Predictions of a model fitted to DFT

Task: estimate the ML-r²SCAN result for LaMn4Sb12 (Im-3).
Answer: lowest bulk plasmon energy 15.5 eV

Task: estimate the ML-r2SCAN+rVV10 result for Y5Cu5Si2 (C2/m).
Answer: lowest bulk plasmon energy 13.7 eV

Q: What does ML-r2SCAN+rVV10 give for PS$_2$Sc$_6$Se$_3$ (C2/m, no. 12)?
A: The lowest bulk plasmon energy is 18.0 eV.

Task: estimate the ML-r²SCAN result for Ti4SiC3 (I4/mmm).
Answer: lowest bulk plasmon energy 17.8 eV